{"compound": "VZrN3", "space_group": "P63/mmc, No. 194", "method": "ML-r²SCAN", "magnitude of the spin polarisation P at the Fermi energy [%]": 16.6}
{"compound": "(10-1) GaCdMgLiO4 surface", "space_group": "Pc, No. 7", "method": "ML-r²SCAN", "occupied surface-state energy relative to the VBM [eV]": 0.433}
{"compound": "AlGaIn2FeO6N", "space_group": "P63mc, No. 186", "method": "ML-r2SCAN+U shifted to the HSE06 gap", "E_onset (direct absorption, α = 10/μm) [eV]": 3.69}
{"compound": "ZnRhSi", "space_group": "Pnma", "method": "ML-r²SCAN", "volume-normalised absorption cross-section of a small spherical particle in water over 400–700 nm [μm²/μm³]": 13.4}
{"compound": "V4Fe8Cl6O3", "space_group": "P21/c", "method": "ML-r²SCAN", "V/N [Å3/atom]": 16.3}
{"compound": "MoSc12Ca5O22", "space_group": "P2/m, No. 10", "method": "ML-r2SCAN+rVV10", "min(E_non-FM) − E_FM [meV per magnetic atom]": -6}
{"compound": "zinc-blende BeTe", "system": "Sb_Te", "method": "ML-HSE", "remark": "further charges may be stable", "E_CBM - E(0/-1) [eV]": 2.23}
{"compound": "Al6Fe5Li", "space_group": "Cmmm, No. 65", "method": "ML-r²SCAN", "P-wave velocity V_P [km/s]": 6.66}
{"compound": "NpLi3O4", "space_group": "I4/mmm, No. 139", "method": "ML-r2SCAN+U", "vibrational Helmholtz energy A_vib at 1000 K [meV atom⁻¹]": -233}
{"compound": "ZrWCAs", "space_group": "R-3m", "method": "ML-r²SCAN", "ρ [g/cc]": 10.1}
{"compound": "Ca10AlC8TaSi10O50", "space_group": "P-1, No. 2", "method": "ML-r2SCAN + spin-orbit coupling", "spin-splitting parameter α of the valence band [eV Å]": 0.0000}
{"compound": "CuSiAs2O8", "space_group": "C2/m, No. 12", "method": "ML-r²SCAN", "universal elastic anisotropy index": 1.82}